{"compound": "Pnma GaO2H(100) on I-42d SiO2(110), fit 2", "method": "ML-r2SCAN+rVV10 with HSE06 band edges", "valence band lineup (GaO₂H measured from SiO₂) [eV]": 0.50}
{"compound": "Fddd Sc2Se3(001) on P21 HfZrO4(10-2) [ferroelectric hafnia (210)]", "method": "ML-r2SCAN+rVV10 with HSE06 band edges", "valence band lineup (Sc₂Se₃ measured from HfZrO₄) [eV]": 2.79}
{"compound": "GaS (0001)/Ca₂Sn (100) interface", "method": "ML-r2SCAN+rVV10 with HSE06 band edges", "valence band lineup (GaS measured from Ca₂Sn) [eV]": -2.33}
{"compound": "BiFeO₃ (112̄0)/HfSe₂ (0001) interface", "method": "ML-r2SCAN+rVV10 with HSE06 band edges", "valence band lineup (BiFeO₃ measured from HfSe₂) [eV]": -1.37}
{"compound": "CuGaTe₂ (110)/SiO₂ (110) [I4̄2d] interface", "method": "ML-r2SCAN+rVV10 with HSE06 band edges", "valence band lineup (CuGaTe₂ measured from SiO₂) [eV]": 4.14}
{"compound": "hexagonal MoS₂ (0001)/InS (100) interface", "method": "ML-r2SCAN+rVV10 with HSE06 band edges", "valence band lineup (MoS₂ measured from InS) [eV]": 1.50}
{"compound": "NaTmS₂ (101̄4)/MnF₂ (100) interface", "method": "ML-r2SCAN+rVV10 with HSE06 band edges", "remark": "4f levels left out", "valence band lineup (NaTmS₂ measured from MnF₂) [eV]": 1.07}
{"compound": "Pnma Sb2Se3(100) on P42/mnm SnO2(110)", "method": "ML-r2SCAN+rVV10 with HSE06 band edges", "valence band lineup (Sb₂Se₃ measured from SnO₂) [eV]": 2.58}
{"compound": "Ge (100)/AlP (110) interface", "method": "ML-r2SCAN+rVV10 with HSE06 band edges", "valence band lineup (Ge measured from AlP) [eV]": 1.66}
{"compound": "InSe (0001) [P6̄m2]/Sb₂Te₃ (0001) interface", "method": "ML-r2SCAN+rVV10 with HSE06 band edges", "valence band lineup (InSe measured from Sb₂Te₃) [eV]": -0.79}
{"compound": "AlPO₄ (0001)/PtP₂ (100) interface", "method": "ML-r2SCAN+rVV10 with HSE06 band edges", "valence band lineup (AlPO₄ measured from PtP₂) [eV]": -3.31}
{"compound": "SiO₂ (001) [I4̄2d]/PbTe (110) interface", "method": "ML-r2SCAN+rVV10 with HSE06 band edges", "valence band lineup (SiO₂ measured from PbTe) [eV]": -4.11}
{"compound": "AgCuS (010)/InGaAs₂ (100) [zincblende (110)] interface", "method": "ML-r2SCAN+rVV10 with HSE06 band edges", "valence band lineup (AgCuS measured from InGaAs₂) [eV]": -0.14}
{"compound": "PbSe (111)/InPO₄ (010) interface", "method": "ML-r2SCAN+rVV10 with HSE06 band edges", "valence band lineup (PbSe measured from InPO₄) [eV]": 3.89}
{"compound": "Imma Zn2SnO4(001) [spinel (100)] on I-42d AgGaSe2(101)", "method": "ML-r2SCAN+rVV10 with HSE06 band edges", "valence band lineup (Zn₂SnO₄ measured from AgGaSe₂) [eV]": -1.64}
{"compound": "Cs₂O (0001)/SiC₂N₄ (111) interface", "method": "ML-r2SCAN+rVV10 with HSE06 band edges", "valence band lineup (Cs₂O measured from SiC₂N₄) [eV]": 2.43}